Task: estimate the ML-r2SCANh result for triclinic As4Be8Ge7Sb12Sn in P1.
Answer: predicted energy gap 0.76 eV

Q: What does ML-r2SCAN+rVV10 give for amorphous Sb61Se27Te12 (remark: a learned potential made the glass)?
A: The E is 25.3 GPa.

Q: What does an ML model of a dielectric-dependent hybrid + spin-orbit coupling give for the La0.5Bi0.5Sc0.5In0.5O3/LaSc0.5Lu0.5O3 heterojunction, (001) orientation, at the in-plane lattice constant of GdScO3 (remark: this method failed a lab check)?
A: The valence band offset of La0.5Bi0.5Sc0.5In0.5O3 with respect to LaSc0.5Lu0.5O3 is 0.39 eV.

Task: estimate the ML-HSE06 result for orthorhombic CCaN3Sc in C222.
Answer: predicted energy gap 2.99 eV

Q: What does ML-r2SCAN give for a-Ga0.41Ge0.3S0.2Te0.09 (remark: a learned potential made the glass)?
A: The static relative permittivity is 18.4.

Q: What does ML-HSE06 give for orthorhombic Cu2Li4O6S3Sn3 in Cmm2?
A: The predicted energy gap is 1.67 eV.

Task: estimate the ML-r2SCAN+rVV10 result for amorphous Li78Nb22 oxide (remark: a learned potential made the glass).
Answer: density 3.41 g cm⁻³

Task: estimate the ML-r2SCAN result for Mo2SiCu in P4/mmm.
Answer: predicted energy gap 0.00 eV

Task: estimate the ML-r2SCAN result for rhombohedral O4SeTl in R-3.
Answer: CBM effective mass 0.73 m_e

Q: What does ML-r2SCAN give for amorphous tantalum silicon oxynitride (Ta0.58Si0.42O1.5N0.527) (remark: a learned potential made the glass)?
A: The E_form is -2.35 eV per atom.

Task: estimate the ML-r2SCAN result for KGa3PO4F7 in P1.
Answer: effective hole mass 9.2 m_e

Q: What does ML-r2SCAN give for the (110) surface of Ba2PdSbO6 in Fm-3m?
A: The E_surf is 0.98 J/m2.

Task: estimate the ML-HSE06 result for a Sb-for-Sn substitution in tetragonal Ag2BeSe4Sn in I-4 (remark: further charges may be stable).
Answer: (+/0) donor level above the valence band 0.91 eV

Task: estimate the ML-r2SCAN+rVV10 result for the (118) surface of NiZn2In7 in I4/mmm.
Answer: E_surf 0.72 J/m2

Task: estimate the ML model of a dielectric-dependent hybrid + spin-orbit coupling result for the β-Ga2O3/β-Al0.5In0.5GaO3 heterojunction, (010) orientation, at the in-plane lattice constant of β-Al0.75Ga1.25O3 (remark: this method failed a lab check).
Answer: valence band offset of β-Ga2O3 with respect to β-Al0.5In0.5GaO3 -0.28 eV

Q: What does ML-r2SCAN give for cubic Au2GaSn in Fm-3m?
A: The predicted energy gap is 0.00 eV.

Task: estimate the ML-r2SCAN result for the Ba–Ca antisite pair in monoclinic Ba2CaIrO6 in C2/m (charge: 0).
Answer: defect formation energy E_form of a closely spaced antisite pair 2.75 eV

Task: estimate the ML-r2SCAN result for cubic La7PdZn4 in I-43m.
Answer: formation energy from the elements -0.33 eV per atom

Q: What does ML-r2SCAN+rVV10 with HSE06 band edges give for interstitial Pd in PdGeS3 in C2/m (in the growth that favours it most) (remark: further charges may be stable)?
A: The defect formation energy E^f for a mid-gap Fermi level is 1.28 eV.

Task: estimate the ML-r2SCAN+U+rVV10 result for monoclinic FeO9Sr5(100) surface in P2/m.
Answer: E_surf 0.75 J/m2

Task: estimate the ML model of the study of a defect (r2SCAN+rVV10, against HSE06's band edges) result for interstitial Co in AgCuInGaTe4 in I-4 (remark: further charges may be stable).
Answer: defect formation energy at mid-gap under the most favorable growth conditions 1.90 eV

Q: What does ML-r2SCAN give for Fe0.75W0.14Zr0.11 metallic glass (remark: a learned potential made the glass; the modulus is about 15% above a fully relaxed glass's)?
A: The E is 139 GPa.

Task: estimate the ML-r2SCAN result for orthorhombic Cr2N11W8 in Cmmm.
Answer: formation energy from the elements -0.48 eV per atom

Task: estimate the ML-r2SCAN+rVV10 with HSE06 band edges result for the monoclinic La2SiO5 (100)/tetragonal BaTe3 (001) heterojunction.
Answer: valence band offset of La2SiO5 with respect to BaTe3 -0.97 eV